ML-DFT-r2SCAN gives Ca3Zn5GePd2Au5 (#47) a ρλ along the most favorable axis of 12.0 ×10⁻¹⁶ Ω m².

ML-DFT-r2SCAN gives Ir2AlSn4 (#166) a ρλ along the most favorable axis of 13.1 ×10⁻¹⁶ Ω m².

ML-DFT-r2SCAN gives Ca2Mn4Ga3Ge (#115) a ρλ along the most favorable axis of 19.5 ×10⁻¹⁶ Ω m².

ML-DFT-r2SCAN gives Ta2NbCo3Si3 (I4/mmm) a ρλ along the most favorable axis of 17.8 ×10⁻¹⁶ Ω m².

ML-DFT-r2SCAN gives ZnGa2B2 (#72) a ρλ along the most favorable axis of 12.2 ×10⁻¹⁶ Ω m².

ML-DFT-r2SCAN predicts that Li2Ta15CuSi7Pb3 (#140) has a ρλ along the most favorable axis of 19.1 ×10⁻¹⁶ Ω m².

ML-DFT-r2SCAN gives Ta2Mn2SbPt14 (#166) a ρλ along the most favorable axis of 23.3 ×10⁻¹⁶ Ω m².

ML-DFT-r2SCAN gives Co3Rh4 (C2/m) a ρλ along the most favorable axis of 7.1 ×10⁻¹⁶ Ω m².

ML-DFT-r2SCAN gives Ca3Rh2P3 (#63) a ρλ along the most favorable axis of 14.7 ×10⁻¹⁶ Ω m².

ML-DFT-r2SCAN gives La2AgSi2 (#191) a ρλ along the most favorable axis of 24.2 ×10⁻¹⁶ Ω m².

ML-DFT-r2SCAN gives Ta2Be3Ga3NiPt6 (#8) a ρλ along the most favorable axis of 13.0 ×10⁻¹⁶ Ω m².

ML-DFT-r2SCAN gives MgNb2N3 (#182) a ρλ along the most favorable axis of 86 ×10⁻¹⁶ Ω m².

ML-r2SCAN+rVV10 gives Ra2Mg2Hg2SeS (Pbam) a ρλ along the most favorable axis of 27.6 ×10⁻¹⁶ Ω m².

ML-DFT-r2SCAN predicts that Fe3Ni6Al (P21/m) has a ρλ along the most favorable axis of 10.2 ×10⁻¹⁶ Ω m².

ML-DFT-r2SCAN gives La8Sc15Al25Fe8 (#166) a ρλ along the most favorable axis of 35.2 ×10⁻¹⁶ Ω m².

ML-DFT-r2SCAN gives Ta4Al3C6 (#194) a ρλ along the most favorable axis of 16.8 ×10⁻¹⁶ Ω m².

ML-DFT-r2SCAN gives Mn3In (#25) a ρλ along the most favorable axis of 14.9 ×10⁻¹⁶ Ω m².

ML-DFT-r2SCAN gives Y5Si4Au (P4/mmm) a ρλ along the most favorable axis of 22.3 ×10⁻¹⁶ Ω m².

ML-DFT-r2SCAN gives Y8TcRh (Fdd2) a ρλ along the most favorable axis of 31.9 ×10⁻¹⁶ Ω m².

ML-DFT-r2SCAN gives Zn4Ga5Al2 (C2/m) a ρλ along the most favorable axis of 9.1 ×10⁻¹⁶ Ω m².

ML-DFT-r2SCAN predicts that BaRu2Pd (#166) has a ρλ along the most favorable axis of 10.7 ×10⁻¹⁶ Ω m².

ML-DFT-r2SCAN gives Li2AgBi (Pnma) a ρλ along the most favorable axis of 109 ×10⁻¹⁶ Ω m².

ML-DFT-r2SCAN gives SrAuAl6 (#123) a ρλ along the most favorable axis of 20.1 ×10⁻¹⁶ Ω m².

ML-r2SCAN+rVV10 predicts that VW2Mo3 (#65) has a ρλ along the most favorable axis of 8.3 ×10⁻¹⁶ Ω m².

ML-DFT-r2SCAN gives Y8Mg3In3PdPt (#166) a ρλ along the most favorable axis of 27.9 ×10⁻¹⁶ Ω m².

ML-DFT-r2SCAN gives Ba2Ca3Cu8Ge15W12 (#160) a ρλ along the most favorable axis of 37.7 ×10⁻¹⁶ Ω m².

ML-DFT-r2SCAN gives Zr4CuPd24Au3 (P4/mmm) a ρλ along the most favorable axis of 14.5 ×10⁻¹⁶ Ω m².

ML-DFT-r2SCAN predicts that Ti4CoPd (#123) has a ρλ along the most favorable axis of 11.0 ×10⁻¹⁶ Ω m².

ML-DFT-r2SCAN predicts that Rh3AgIn4 (#123) has a ρλ along the most favorable axis of 12.8 ×10⁻¹⁶ Ω m².

ML-DFT-r2SCAN predicts that RhZn5 (#65) has a ρλ along the most favorable axis of 8.9 ×10⁻¹⁶ Ω m².

ML-DFT-r2SCAN predicts that Dy3Pd11B4 (P6/mmm) has a ρλ along the most favorable axis of 14.4 ×10⁻¹⁶ Ω m².

ML-DFT-r2SCAN predicts that In4Si3 (#11) has a ρλ along the most favorable axis of 18.3 ×10⁻¹⁶ Ω m².